{"compound": "LaSc4Be2Si4Ni", "space_group": "P4/nmm", "method": "ML-DFT-r2SCAN", "ħω_p [eV]": 2.5}
{"compound": "MnAlCu9Pd4", "space_group": "#44", "method": "ML-DFT-r2SCAN", "ħω_p [eV]": 4.8}
{"compound": "Rh2SnP", "space_group": "#14", "method": "ML-DFT-r2SCAN", "ħω_p [eV]": 2.0}
{"compound": "PuY13", "space_group": "#226", "method": "ML-DFT-r2SCAN", "ħω_p [eV]": 1.6}
{"compound": "KPt3In5Ga", "space_group": "#59", "method": "ML-r2SCAN+rVV10", "ħω_p [eV]": 4.4}
{"compound": "Y3MgNi8", "space_group": "#160", "method": "ML-DFT-r2SCAN", "ħω_p [eV]": 2.7}
{"compound": "Rb2TcAl5Cl", "space_group": "#6", "method": "ML-r2SCAN+U+rVV10", "ħω_p [eV]": 2.3}
{"compound": "Ca2Zn3Ga4Al", "space_group": "#115", "method": "ML-DFT-r2SCAN", "ħω_p [eV]": 5.5}
{"compound": "Ba2La5Sn4IrO7", "space_group": "#121", "method": "ML-DFT-r2SCAN", "ħω_p [eV]": 2.4}
{"compound": "Ca5Cu4", "space_group": "P21/c", "method": "ML-DFT-r2SCAN", "ħω_p [eV]": 3.0}
{"compound": "Ca2CuSi", "space_group": "#11", "method": "ML-DFT-r2SCAN", "ħω_p [eV]": 2.6}
{"compound": "SrAgZnSi2", "space_group": "#119", "method": "ML-DFT-r2SCAN", "ħω_p [eV]": 4.8}
{"compound": "Ba11La2InO11", "space_group": "#166", "method": "ML-DFT-r2SCAN", "ħω_p [eV]": 2.1}
{"compound": "Y2FeP4", "space_group": "P-4m2", "method": "ML-r2SCAN+rVV10", "ħω_p [eV]": 4.0}
{"compound": "YCaAu2", "space_group": "#31", "method": "ML-DFT-r2SCAN", "ħω_p [eV]": 3.7}
{"compound": "La3Zr25In6Ag2", "space_group": "P4/mmm", "method": "ML-DFT-r2SCAN", "ħω_p [eV]": 2.5}
{"compound": "PdPtGe3", "space_group": "#10", "method": "ML-DFT-r2SCAN", "ħω_p [eV]": 4.9}
{"compound": "Zr3PtS", "space_group": "#63", "method": "ML-DFT-r2SCAN", "ħω_p [eV]": 3.1}
{"compound": "La4ScPd5", "space_group": "#123", "method": "ML-DFT-r2SCAN", "ħω_p [eV]": 4.7}
{"compound": "HfZr2ScIr4", "space_group": "#123", "method": "ML-DFT-r2SCAN", "ħω_p [eV]": 5.6}
{"compound": "LaCuAl3", "space_group": "I-4m2", "method": "ML-DFT-r2SCAN", "ħω_p [eV]": 4.2}
{"compound": "BaCdInBi2", "space_group": "R-3m", "method": "ML-r2SCAN+rVV10", "ħω_p [eV]": 2.7}
{"compound": "In3Ga2SnSb2Pd4", "space_group": "#31", "method": "an ML model of the bands' velocities (r2SCAN, with PBEsol's spin-orbit correction)", "r2SCAN plasma frequency [eV]": 4.4}
{"compound": "VAg3Ge3Te14Au6", "space_group": "#65", "method": "ML-r2SCAN+rVV10", "ħω_p [eV]": 1.8}